Neural-network predictions for materials that may not exist:

ML-r2SCAN predicts that SrTa2P3 (R3m) has a formation energy per atom of -0.92 eV/atom.
ML-r2SCAN gives Li2Y12Zn6Ag (Pnnm) a formation energy per atom of -0.23 eV/atom.
ML-r2SCAN gives Cs2KSb3As4P2O24 (Fdd2) a formation energy per atom of -1.74 eV/atom.
ML-PBEsol predicts that MgB₂C (Amm2) has a formation energy per atom of -0.04 eV/atom.
ML-r2SCAN+rVV10 predicts that TlNaSc₂Br₈ (P2/m) has a formation energy per atom of -1.73 eV/atom.
ML-r2SCAN predicts that DyHf₂AlZnIr₂ (C2/m) has a formation energy per atom of -0.83 eV/atom.
ML-r2SCAN predicts that Ba₂CoAl (Cmcm) has a formation energy per atom of 0.02 eV/atom.
ML-r2SCAN+rVV10 gives LaRhAgZn (R3̄m) a formation energy per atom of -0.46 eV/atom.
ML-r2SCAN predicts that ScMg₂Ag (I4/mmm) has a formation energy per atom of -0.14 eV/atom.
ML-r2SCAN+U gives Na₃In₂CrO₆ (C2/m) a formation energy per atom of -2.03 eV/atom.
ML-r2SCAN gives BaIrB6 (P4/mmm) a formation energy per atom of -0.28 eV/atom.
ML-r2SCAN+rVV10 gives In7PdRh20 (Pmmm) a formation energy per atom of -0.19 eV/atom.
ML-vdW-DF-cx gives Ca₃Zr₃NbZnN₄ (C2) a formation energy per atom of -1.18 eV/atom.
ML-r2SCAN gives Rb₂MgPd₃S₂ (P3̄m1) a formation energy per atom of -0.78 eV/atom.
ML-r2SCAN predicts that Cu₇Si (P6̄m2) has a formation energy per atom of -0.01 eV/atom.
ML-r2SCAN gives NaLa₅O₅Se₃ (P4/nmm) a formation energy per atom of -3.21 eV/atom.
ML-r2SCAN gives K₃Ca₂RuO₆ (C2/m) a formation energy per atom of -2.10 eV/atom.
ML-r2SCAN predicts that BeZnTe₂ (I4̄2d) has a formation energy per atom of -0.50 eV/atom.
ML-r2SCAN predicts that Hf₃Al₇ (C2/m) has a formation energy per atom of -0.41 eV/atom.
ML-r2SCAN gives Hf₂NbAlInGaCu₂ (Amm2) a formation energy per atom of -0.34 eV/atom.
ML-r2SCAN gives Zn₇Hf₈SbF₄₈ (P1̄) a formation energy per atom of -3.45 eV/atom.
ML-r2SCAN gives Mn₂RbO₂(AsO₄) (Cmc2₁) a formation energy per atom of -1.86 eV/atom.
ML-r2SCAN predicts that Y₂Pd₂Pt₄Ge (I4/mmm) has a formation energy per atom of -0.96 eV/atom.
ML-r2SCAN gives Ac₃Hf₂MgIn₃Sn₆ (Cmcm) a formation energy per atom of -0.53 eV/atom.